Estimates, from a fitted model

ML-estimated energy gap [electron volts]:
In2FeS3.74Se0.26 | 1.37
RbNb3Se1.85S0.15O12 | 3.46
Al2Fe4GeP6O26 | 3.13
La0.99Cs3Ce0.01P2O8 | 7.00
cubic Sn0.22Pb0.78Se (Fm-3m) | 0.05
Cs2Zn3Se2O6 | 4.11
RbTb1.8Nb0.2CuSe4 | 1.42
K0.2Rb0.8FeGeO4 | 2.89
ordered NaMo0.5W0.5O3 | 1.17
Y2MgS4 | 3.31
NaTbS3 | 2.34
Tb0.94Sm0.06CrO3 | 3.16
Na4Bi4PbSe9 | 0.59
Lu0.95Sm0.05Ru3O9 | 0.11
ordered CuHf0.5Zr0.5O3 | 2.42
NaIn0.96Fe0.04O2 | 3.29